Estimates for ideal, clean interfaces

cubic FeRh(100) on top of C15 YRh2(110) | ML-predicted r2SCAN+rVV10 | work of separation: 4.3 J/m2